These calculated values have been blurred a little, so none is exact.

Based on approximate r2SCAN+rVV10, the unrelaxed work of separation for WSe₂ monolayer in contact with Pb(110) is estimated at about 1.0 J/m².
In the case of the magnesium-yttrium pair (Mg_Zr–Y_Zr) in baddeleyite (ZrO₂) (remark: the host may rearrange around Mg_Zr–Y_Zr(+1)), the transition level above valence band (+1/0) from approximate PBE0 is about 0.6 eV.
Entry for Ga- or In-site Al at the In₀.₅Ga₀.₅P-on-GaAs(001) interface (1.56×10¹⁴ per cm²): approximate DFT-r2SCAN partition energy (inside In0.5Ga0.5P less inside GaAs) = -0.12 eV.
The approximate DFT-HSE06 functional places the binding energy (positive if they attract) (between neutral defects) for N on P's site next to Te on P's site in zinc-blende GaP (F-43m) at about 0.29 eV.
Property: transition level below conduction band (+4/+3); system: the fluorine-nitrogen pair (F_O–N_O) in rhombohedral perovskite LaAlO₃ (remark: the host may rearrange around F_O–N_O(+3)); approximate DFT-HSE06 value: 4.20 eV.
For substitutional Pb on Ge or Si sites at the Si₀.₇₅Ge₀.₂₅/Si(001) interface (0.84×10¹⁴ per cm²) (remark: the alloy is an ordered stand-in), we find the approximate DFT-r2SCAN segregation energy (from the interior of Si0.75Ge0.25) to be 0.00 eV.
The value we adopt for the approximate DFT-HSE06 binding energy (positive if they attract) (between neutral defects) of the gallium-copper pair (Ga_Si–Cuᵢ) in Si is about 1.66 eV.
Modelling Ir(111) on top of CaF₂(110) (fluorite type) (remark: this method failed a lab check: a work of adhesion's change between two substrates) with approximate r2SCAN+rVV10, one finds that the work of separation is 0.5 J/m².
For reference, the approximate DFT-r2SCAN unrelaxed work of separation for largely disordered Ru3Lu on amorphous ZrO2 with 4.5 O/nm² between them (remark: a learned potential made the glass) is 4.3 J/m².
Estimated partition energy (inside AlAs less inside GaAs) for Al- or Ga-site Cd at the AlAs-on-GaAs(001) interface (1.56×10¹⁴ per cm²) (approximate DFT-HSE06): 0.08 eV.
Applied to the arsenic-carbon pair (As_Si–Cᵢ) in 4H-SiC, approximate DFT-HSE06 gives the binding energy (positive if they attract) (Fermi level at the valence band's top) as -1.30 eV.
For a (10-15) Ru GB with S solute in interstitial void 1, the segregation energy per defect expected from approximate LDA (Quantum ESPRESSO, on a learned potential's structure, mesh ang: 32) is -1.96 eV.
According to approximate DFT-r2SCAN, the lowest energy found relative to the nearest pair (charge 0, 2.52 Å apart) for the arsenic-boron pair (As_C–B_C) in cubic diamond (C) equals -0.35 eV.
Q: What is the approximate HSE06 + SOC shift of the electron barrier for the tin dopant replacing silicon at site 1 of atomic plane 2 (coordinated by 4 Si) at the interface between silicon and amorphous Mo₀.₃₃Si₀.₆₇, sample 3? A: -0.05 eV.
Q: What is the approximate DFT-r2SCAN valence band offset (AlN less GaN) for the AlN/GaN(0001) interface? A: -0.49 eV.
